Formula & Symmetry & Theory & Hyperbolic bandwidth [eV] \\
\hline
Sr6NiPt & P-31c & ML-DFT (r2SCAN) & 0.000 \\
Zr6BeTe3Pd4 & Amm2 & ML-DFT (r2SCAN) & 0.000 \\
La2Sn5Mg3 & P-4m2 & ML-DFT (r2SCAN) & 0.000 \\
HfAlSi & Imma & ML-DFT (r2SCAN) & 0.000 \\
Ti4AlC2Te & P4/nmm & ML-DFT (r2SCAN) & 0.000 \\
Sc3As2Te & P63/mmc & ML-r²SCAN+rVV10 & 0.411 \\
AlHfO4 & Cmmm & ML-r²SCAN+U & 0.055 \\
AgMo6S6 & C2/m & ML-r²SCAN+rVV10 & 0.017 \\
Pd3Cu2 & P-3m1 & ML-DFT (r2SCAN) & 0.000 \\
Au5ZnSb & P4mm & ML-DFT (r2SCAN) & 0.000 \\
Co4Cu3Hg & I4/mmm & ML-DFT (r2SCAN) & 0.000 \\
Ba2GaAg3In4 & P-4m2 & ML-DFT (r2SCAN) & 0.000 \\
Al4Sn16Pt7Rh & P-3m1 & ML-DFT (r2SCAN) & 0.000 \\
BaAs2SnSb & P2_1/m & ML-DFT (r2SCAN) & 0.089 \\
SrMg2PtAu & I4mm & ML-DFT (r2SCAN) & 0.000 \\
Ir4PtSi5 & P4/mmm & ML-DFT (r2SCAN) & 0.000 \\
Pa2HfSiN2 & Pmmn & ML-DFT (r2SCAN) & 0.000 \\
NiRh4CuGa2 & P4/mmm & ML-DFT (r2SCAN) & 0.000 \\
Hf2Ti2Rh4N & I4/mmm & ML-DFT (r2SCAN) & 0.000 \\
SrRhZn4 & Pmma & ML-DFT (r2SCAN) & 0.000 \\
DyNi4Ge2 & R-3m & ML-DFT (r2SCAN) & 0.000 \\
IrPt2Co & P4/mmm & ML-DFT (r2SCAN) & 0.000 \\
Y4Sn2ZrN & P-3m1 & ML-DFT (r2SCAN) & 0.000 \\
Pt2NiIn & Fmmm & ML-DFT (r2SCAN) & 0.000 \\